Estimates, from a fitted model

ML-estimated coefficient of thermal expansion [10⁻⁶ K⁻¹]
B2Ni, 8.6
Al6Ba3Eu3Ge7O25, 5.8
Tm2.97Ca0.03GaO6, 9.5
Sn5P2Rh6, 10.7
Ir0.1Pt0.9, 8.8
Ta0.85Ti0.15C (Fm-3m), 7.2
Al10In6Pb, 21.7
HNb, 8.5
Fe2O7Si2, 7.2
Ba4Al6Ta2SO17, 7.2
Be2N3Sb, 5.9
Sr2DyNbO6, 8.5
CrNaSi2Te6, 16.3
FSSr, 18.3
Li0.64Mg0.36, 39.5
Ba3N2, 16.0